# Machine-learning estimates for known or invented materials (not first-principles results)

CdS₀.₃₇₅Te₀.₆₂₅/Cd₀.₁₂₅Mg₀.₈₇₅Te heterostructure, (001) orientation, at the in-plane lattice constant of CdTe / ML-HSE06 with spin–orbit coupling (remark: this method failed a lab check) / hole barrier from the first layer into the second 0.4 eV
In0.25Al0.6875Ga0.0625N/In0.1875Al0.375Ga0.4375N on GaN(10−10) / ML-HSE06 with spin–orbit coupling (remark: this method failed a lab check) / hole barrier from the first layer into the second -0.2 eV
In₀.₅₆₂₅Ga₀.₄₃₇₅P/In₀.₁₂₅Al₀.₂₅Ga₀.₆₂₅As₀.₃₁₂₅P₀.₆₈₇₅ heterostructure, (001) orientation, at the in-plane lattice constant of GaAs / ML-HSE06 with spin–orbit coupling (remark: this method failed a lab check) / hole barrier from the first layer into the second -0.1 eV
AlAs₀.₈₇₅P₀.₁₂₅/GaAs₀.₅₆₂₅P₀.₄₃₇₅ heterostructure, (001) orientation, at the in-plane lattice constant of InP / ML-HSE06 with spin–orbit coupling (remark: this method failed a lab check) / hole barrier from the first layer into the second -0.5 eV
Al₀.₆₈₇₅Ga₀.₃₁₂₅Sb/Al₀.₁₂₅Ga₀.₈₇₅As₀.₀₆₂₅Sb₀.₉₃₇₅ heterostructure, (001) orientation, at the in-plane lattice constant of In₀.₆₂₅Al₀.₃₇₅As / ML-HSE06 with spin–orbit coupling (remark: this method failed a lab check) / hole barrier from the first layer into the second -0.2 eV
In₀.₁₂₅Ga₀.₈₇₅Sb/In₀.₅Al₀.₅As₀.₅Sb₀.₅ heterostructure, (001) orientation, at the in-plane lattice constant of In₀.₆₂₅Al₀.₃₇₅As / ML-HSE06 with spin–orbit coupling (remark: this method failed a lab check) / hole barrier from the first layer into the second 0.6 eV
In₀.₂₅Ga₀.₇₅As₀.₁₂₅Sb₀.₈₇₅/AlAs₀.₉₃₇₅P₀.₀₆₂₅ heterostructure, (110) orientation, at the in-plane lattice constant of AlAs / ML-HSE06 with spin–orbit coupling (remark: this method failed a lab check) / hole barrier from the first layer into the second 1.8 eV
In0.75Al0.1875Ga0.0625As0.625Sb0.375/In0.4375Al0.5625As0.375Sb0.625 on In0.125Ga0.875Sb(001) / ML-HSE06 with spin–orbit coupling (remark: this method failed a lab check) / hole barrier from the first layer into the second 0.0 eV
Si₀.₁₅₆₂₅Ge₀.₈₄₃₇₅/Si₀.₈₇₅Ge₀.₁₂₅ heterostructure, (110) orientation, at the in-plane lattice constant of Si / ML-HSE06 with spin–orbit coupling (remark: this method failed a lab check) / hole barrier from the first layer into the second 0.8 eV
Si₀.₆₈₇₅Ge₀.₂₅Sn₀.₀₆₂₅/Sn heterostructure, (001) orientation, at the in-plane lattice constant of Si₀.₇₅Ge₀.₂₅ / ML-HSE06 with spin–orbit coupling (remark: this method failed a lab check) / hole barrier from the first layer into the second -0.6 eV
In₀.₆₂₅Al₀.₀₆₂₅Ga₀.₃₁₂₅P/ZnS₀.₆₂₅Te₀.₃₇₅ heterostructure, (001) orientation, at the in-plane lattice constant of Si₀.₅Ge₀.₅ / ML-HSE06 with spin–orbit coupling (remark: this method failed a lab check) / hole barrier from the first layer into the second 0.0 eV
Zn₀.₁₈₇₅Cd₀.₈₁₂₅Se/GaAs₀.₅Sb₀.₅ heterostructure, (001) orientation, at the in-plane lattice constant of InP / ML-HSE06 with spin–orbit coupling (remark: this method failed a lab check) / hole barrier from the first layer into the second -1.2 eV
In0.1875Al0.5625Ga0.25N/In0.1875Al0.6875Ga0.125N on GaN(0001) / ML-HSE06 with spin–orbit coupling (remark: this method failed a lab check) / hole barrier from the first layer into the second 0.1 eV
Zn0.3125Cd0.6875Te/Zn0.1875Cd0.5Mg0.3125Te on InSb(110) / ML-HSE06 with spin–orbit coupling (remark: this method failed a lab check) / hole barrier from the first layer into the second 0.2 eV
InP/In0.3125Al0.6875As0.8125Sb0.1875 on InP(001) / ML-HSE06 with spin–orbit coupling (remark: this method failed a lab check) / hole barrier from the first layer into the second -0.4 eV
GaSb/In0.125Al0.375Ga0.5Sb on GaSb(001) / ML-HSE06 with spin–orbit coupling (remark: this method failed a lab check) / hole barrier from the first layer into the second 0.1 eV
In₀.₄₃₇₅Al₀.₁₈₇₅Ga₀.₃₇₅P/AlP heterostructure, (110) orientation, at the in-plane lattice constant of ZnS₀.₆₂₅Te₀.₃₇₅ / ML-HSE06 with spin–orbit coupling (remark: this method failed a lab check) / hole barrier from the first layer into the second 0.3 eV
AlAs₀.₀₆₂₅P₀.₆₈₇₅Sb₀.₂₅/In₀.₃₇₅Al₀.₂₅Ga₀.₃₇₅P heterostructure, (001) orientation, at the in-plane lattice constant of GaAs / ML-HSE06 with spin–orbit coupling (remark: this method failed a lab check) / hole barrier from the first layer into the second 0.3 eV
Al0.5Ga0.5N/In0.125Al0.5Ga0.375N on GaN(10−10) / ML-HSE06 with spin–orbit coupling (remark: this method failed a lab check) / hole barrier from the first layer into the second -0.1 eV
In0.0625Ga0.9375Sb/ZnTe on GaSb(110) / ML-HSE06 with spin–orbit coupling (remark: this method failed a lab check) / hole barrier from the first layer into the second 0.8 eV
Zn₀.₅₆₂₅Cd₀.₄₃₇₅Se/GaAs₀.₆₈₇₅Sb₀.₃₁₂₅ heterostructure, (001) orientation, at the in-plane lattice constant of GaAs / ML-HSE06 with spin–orbit coupling (remark: this method failed a lab check) / hole barrier from the first layer into the second -1.2 eV
MgS₀.₃₁₂₅Se₀.₆₈₇₅/AlSb heterostructure, (001) orientation, at the in-plane lattice constant of InP / ML-HSE06 with spin–orbit coupling (remark: this method failed a lab check) / hole barrier from the first layer into the second -2.5 eV
MgS/Al0.125Ga0.875As0.5625Sb0.4375 on GaAs(001) / ML-HSE06 with spin–orbit coupling (remark: this method failed a lab check) / hole barrier from the first layer into the second -2.5 eV
In₀.₁₂₅Ga₀.₈₇₅As/In₀.₄₃₇₅Al₀.₅₆₂₅As₀.₅P₀.₅ heterostructure, (001) orientation, at the in-plane lattice constant of GaP / ML-HSE06 with spin–orbit coupling (remark: this method failed a lab check) / hole barrier from the first layer into the second 0.5 eV